Surrogate-model predictions

Within ML-predicted r²SCAN+rVV10, tantalum(V) nitride (011) covered by palladium(111) (remark: this method failed its lab check) is found to have a work of separation of 1.83 J m⁻². Within ML-predicted r²SCAN+rVV10, rhombohedral NaRhO2(10-14) with a cubic hafnium nitride (100) overlayer (remark: this method failed a lab check: work of separation) is found to have a work of separation of 3.36 J m⁻². rock-salt potassium hydride (100) with an orthorhombic ruthenium diarsenide (101) overlayer was studied in ML-predicted r²SCAN+rVV10, where its work of separation equals 0.73 J m⁻². Within ML-predicted r²SCAN+rVV10, Fm-3m Xe(100) on F-43m InAs(100) is found to have a work of separation of 0.18 J m⁻². Within ML-predicted r²SCAN+rVV10, orthorhombic yttrium monosilicide (111) with an orthorhombic chrome carbide (001) overlayer is found to have a work of separation of 3.35 J m⁻². Within ML-predicted r²SCAN+rVV10, cubic lanthanum tristannide (100) with a cubic lanthanum antimonide (100) overlayer is found to have a work of separation of 1.42 J m⁻². monoclinic cobalt monogermanide (001) with a cubic SrHg(100) overlayer was studied in ML-predicted r²SCAN+rVV10, where its work of separation equals 2.28 J m⁻². Within ML-predicted r²SCAN+rVV10, ruthenium diboride (210) covered by iridium(001) (remark: this method has passed no lab check, and failed one on pairs that react) is found to have a work of separation of 4.6 J m⁻².